ML-r²SCAN predicts that a BeZr/a-HfO₂ stack (remark: a learned potential made the glass; this method failed a lab check) has an effective work function of 3.50 eV.
ML-r²SCAN predicts that a crystalline NbBe/a-Al₂O₃ stack, with 2 interfacial O atoms per nm² (remark: a learned potential made the glass; this method failed a lab check) has an effective work function of 3.91 eV.
ML-r²SCAN gives an IrW/a-SiO₂ stack (remark: a learned potential made the glass; this method failed a lab check) an effective work function of 4.45 eV.
ML-r²SCAN predicts that InPt on amorphous SiO2 (remark: a learned potential made the glass; this method failed a lab check) has an effective work function of 4.03 eV.
ML-r²SCAN predicts that a Ru₃Bi/a-ZrO₂ stack (remark: a learned potential made the glass; this method failed a lab check) has an effective work function of 4.35 eV.
ML-r²SCAN predicts that largely disordered Mg3Nb on amorphous Al2O3 with 7 O/nm² between them (remark: a learned potential made the glass; this method failed a lab check) has an effective work function of 3.16 eV.
ML-r²SCAN gives Ir3Zn on amorphous ZrO2 with 7 O/nm² between them (remark: a learned potential made the glass; this method failed a lab check) an effective work function of 5.46 eV.
ML-r²SCAN predicts that a crystalline TaTiN₂/a-HfO₂ stack (remark: a learned potential made the glass; this method failed a lab check) has an effective work function of 3.72 eV.
ML-r²SCAN predicts that an IrSb/a-Al₂O₃ stack (remark: a learned potential made the glass; this method failed a lab check) has an effective work function of 4.69 eV.
ML-r²SCAN gives a Ca₃Ir/a-Al₂O₃ stack (remark: a learned potential made the glass; this method failed a lab check) an effective work function of 3.29 eV.
ML-r²SCAN predicts that La3Ni on amorphous Al2O3 (remark: a learned potential made the glass; this method failed a lab check) has an effective work function of 3.39 eV.
ML-r²SCAN predicts that crystalline W3Ir on amorphous SiO2 (remark: a learned potential made the glass; this method failed a lab check) has an effective work function of 4.53 eV.
ML-r²SCAN predicts that a crystalline Al₃Mo/a-Al₂O₃ stack (remark: a learned potential made the glass; this method failed a lab check) has an effective work function of 3.78 eV.
ML-r²SCAN gives a crystalline AlNbC₂/a-Al₂O₃ stack, with 7 interfacial O atoms per nm² (remark: a learned potential made the glass; this method failed a lab check) an effective work function of 4.49 eV.
ML-r²SCAN gives a crystalline WTa/a-ZrO₂ stack (remark: a learned potential made the glass; this method failed a lab check) an effective work function of 3.78 eV.
ML-r²SCAN gives Ru3Ti on amorphous HfO2 with 7 O/nm² between them (remark: a learned potential made the glass; this method failed a lab check) an effective work function of 4.80 eV.